Machine-learning estimates, not calculations

ML-HSE06 predicts that Si at the Hf position neighboring Se at the O position in ferroelectric orthorhombic hafnium(IV) oxide has a pairing energy (> 0 is attractive) for Se_O^•••• + Si_Hf^• + h⁺ → (Se_O-Si_Hf)^•••••• of 3.14 eV.

ML-HSE06 predicts that Mg at the C position neighboring Cl at the C position in 3C-carborundum (F-43m) has a pairing energy (> 0 is attractive) for Cl_C^••• + Mg_C′ → (Cl_C-Mg_C)^•• of 1.83 eV.

surrogate HSE06 predicts that the Fe interstitial neighboring La at the Ga position in gallium mononitride (remark: shallow levels aren't counted) has a donor level (+/0) below E_c of 0.57 eV.

ML-predicted r2SCAN predicts that the Re–vacancy pair moving on the Al sublattice in θ-aluminum(III) oxide (triply negative) has a migration barrier of 2.81 eV.